# Machine-learning estimates for real and hypothetical materials

[ML-r2SCAN] trigonal CuNbO6Pd [P-31c]: Poisson's ratio (μ) = 0.323
[ML-r2SCAN] monoclinic KNO3Os [P2]: Poisson's ratio (μ) = 0.304
[ML-r2SCAN] cubic Mn4Ni7Si6 [Im-3m]: Poisson's ratio (μ) = 0.256
[ML-r2SCAN] trigonal Ba3O9Rh2Y [P-3m1]: Poisson's ratio (μ) = 0.277
[ML-r2SCAN] monoclinic MnO5Pb3 [P21]: Poisson's ratio (μ) = 0.245
[ML-r2SCAN+rVV10] C16H15ClN4O2 [P-1]: Poisson's ratio (μ) = 0.318
[ML-r2SCAN+U] GdSc3Mn4O14 [Fd-3m]: Poisson's ratio (μ) = 0.256
[ML-r2SCAN] Sc4NbPt3 [I4/mmm]: Poisson's ratio (μ) = 0.331